# Values estimated by a neural network for real and hypothetical materials (not calculations)

Calculations on the point defect S_F in ordered Ba₀.₂₅Sr₀.₇₅F₂ (Pm-3m) with ML-HSE (remark: further charges may be stable) yield a transition level ε(+1/0) measured from the VBM of 3.50 eV. Calculations on the point defect P_S in MgCr₂HfS₆ (R3) with ML-r²SCAN with HSE06 band edges (remark: further charges may be stable) yield a transition level ε(+1/0) measured from the VBM of 0.57 eV. Calculations on the point defect Mg_Si in AgMgSiTe₃ (P-31m) with ML-DD-RSH-CAM (remark: further charges may be stable) yield a transition level ε(+1/0) measured from the VBM of 0.16 eV. With ML-HSE, we obtain for the point defect V_O in KSbTeO₆ (P-6c2) (remark: further charges may be stable) a transition level ε(+1/0) measured from the VBM of 2.12 eV. Calculations on the point defect V_Sn in CdSnP₂ (I-42d) with ML-HSE (remark: further charges may be stable) yield a transition level ε(+1/0) measured from the VBM of 0.39 eV. Calculations on the point defect Al_Zn in Zn₂Si₂AsP₃ (C2) with ML-r²SCAN with HSE06 band edges (remark: further charges may be stable) yield a transition level ε(+1/0) measured from the VBM of 1.84 eV. Calculations on the point defect Cu_Ba in Ba₄Cu₂O₇ (P2₁/c) with ML-r²SCAN with HSE06 band edges (remark: further charges may be stable) yield a transition level ε(+1/0) measured from the VBM of 0.82 eV. With ML-r²SCAN+rVV10 with HSE06 band edges, we obtain for the point defect F_Te in BaTe (Fm-3m) (remark: further charges may be stable) a transition level ε(+1/0) measured from the VBM of 2.25 eV. Calculations on the point defect Ge_Ga in AgZn₃GaS₅ (P1) with ML-HSE (remark: further charges may be stable) yield a transition level ε(+1/0) measured from the VBM of 2.17 eV. Calculations on the point defect Nb_Zr in ZrS₂ (R-3m) with ML-HSE (remark: further charges may be stable) yield a transition level ε(+1/0) measured from the VBM of 1.02 eV. With ML-DD-RSH-CAM, we obtain for N vacancy in Hf3N4 (I-43d) (remark: further charges may be stable) a transition level ε(+1/0) measured from the VBM of 1.86 eV. With ML-r²SCAN with HSE06 band edges, we obtain for the point defect Sbᵢ in BSb (P6₃mc) (remark: further charges may be stable) a transition level ε(+1/0) measured from the VBM of 0.32 eV. Calculations on the point defect W_Ta in Ag₃TaS₄ (P-43m) with ML-HSE (remark: further charges may be stable) yield a transition level ε(+1/0) measured from the VBM of 1.18 eV. With ML-HSE, we obtain for the point defect Sr_Bi in BiAsS₃ (Pnma) (remark: further charges may be stable) a transition level ε(+1/0) measured from the VBM of 0.33 eV. Calculations on the point defect V_Sr in Sr₅Tl₂Ga₃Ag₁₅Se₂₀ (Cc) with ML-HSE (remark: further charges may be stable) yield a transition level ε(+1/0) measured from the VBM of 0.05 eV. Calculations on the point defect V_H in Sr₂LuHO₃ (P4/nmm) with ML-DD-RSH-CAM (remark: further charges may be stable) yield a transition level ε(+1/0) measured from the VBM of 4.13 eV. With ML-HSE, we obtain for Zr on Bi's site in BiAsS4 (Ibca) (remark: further charges may be stable) a transition level ε(+1/0) measured from the VBM of 1.86 eV. With ML-DD-RSH-CAM, we obtain for the point defect Cs_P in Cs₂Tl₂AgPO₄ (P2₁/c) (remark: further charges may be stable) a transition level ε(+1/0) measured from the VBM of 1.06 eV. Calculations on the point defect V_N in MgY₂GeN₄ (I-42m) with ML-HSE (remark: further charges may be stable) yield a transition level ε(+1/0) measured from the VBM of 2.73 eV. With ML-DD-RSH-CAM, we obtain for the point defect Nb_Ti in Ca₂HfTiO₆ (Pc) (remark: further charges may be stable) a transition level ε(+1/0) measured from the VBM of 4.87 eV. Calculations on interstitial H in Ca2BiF (P21/c) with ML-r²SCAN+rVV10 with HSE06 band edges (remark: further charges may be stable) yield a transition level ε(+1/0) measured from the VBM of 0.39 eV. Calculations on the point defect Ru_Ca in Ca₂AgBiSe₄ (Fmm2) with ML-r²SCAN with HSE06 band edges (remark: further charges may be stable) yield a transition level ε(+1/0) measured from the VBM of 0.29 eV. Calculations on V on Zn's site in CaZn3O4 (Cm) with ML-r²SCAN with HSE06 band edges (remark: further charges may be stable) yield a transition level ε(+1/0) measured from the VBM of 2.96 eV. With ML-r²SCAN with HSE06 band edges, we obtain for Sb vacancy in K3Sb (Fm-3m) (remark: further charges may be stable) a transition level ε(+1/0) measured from the VBM of 1.50 eV.